Rough figures, taken from calculations and perturbed at random.

The per-defect segregation energy that approximate LDA (VASP, on a learned potential's structure) assigns to the Mo Σ17(410) GB with S and O interstitials at sites 1 and 2, respectively is -1.79 eV.
With exchange and correlation described by approximate r2SCAN (VASP, on a learned potential's structure, cutoff ev: 450, mesh ang: 32, semicore: True), the per-defect segregation energy for a Σ9(114) grain boundary in W with its roomy atom taken out is about -3.40 eV.
Note on the Cu Σ13(134) GB with interstitial C at site 1 and substitutional C at the small-volume site: per-defect segregation energy with approximate r2SCAN (Ansatz, on a learned potential's structure, mesh ang: 48) is about -1.23 eV.
Next is a (11-22) grain boundary in Ru with S in hole 1 and its tight atom taken out, where approximate LDA (VASP, on a learned potential's structure, mesh ang: 40) puts the per-defect segregation energy at about -1.60 eV.
With exchange and correlation described by approximate r2SCAN, the per-defect segregation energy for a Σ5(210) grain boundary in Cu with C in hole 2, in a 2-fold cell is -1.18 eV.
The short answer is that the approximate r2SCAN (VASP, on a learned potential's structure, cutoff ev: 450, mesh ang: 32, semicore: True) per-defect segregation energy for a (11-21) grain boundary in ruthenium doped interstitially with oxygen at position 3 is about -0.8 eV.
When a Σ17(530) grain boundary in Cu with O at interstitial site 1 is treated with approximate r2SCAN, the per-defect segregation energy is about -1.24 eV.
The predicted per-defect segregation energy for a (20-23) grain boundary in ruthenium where C occupies void 2 and S replaces the host atom at the compressed site, using approximate r2SCAN (Ansatz, relaxing), is -1.05 eV.
Approximate r2SCAN (Ansatz, on a learned potential's structure, mesh ang: 24, spin orbit: True) | a Σ3(111) grain boundary in W with substitutional S at the tight site (2-fold supercell) | per-defect segregation energy | about -1.83 eV
The approximate r2SCAN per-defect segregation energy for a Σ5(310) boundary in Cu with co-segregated S (interstitial position 1) and O (open substitutional position) is -1.0 eV.
The approximate r2SCAN (Ansatz, relaxing) prediction for the per-defect segregation energy of a Σ3(111) grain boundary in Cu with O in hole 3, in a 3-fold cell is about 0.06 eV.
For the per-defect segregation energy of Ru (11-23) GB with S_i (site 1) + C_i (site 2), approximate r2SCAN (VASP, on a learned potential's structure, coarse mesh) yields -1.8 eV.
Question: For the Mo Σ19(116) GB with S_i at site 1, O_i at site 2 and O_Mo at the tight site, what is the per-defect segregation energy in approximate r2SCAN? Answer: about -2.68 eV.
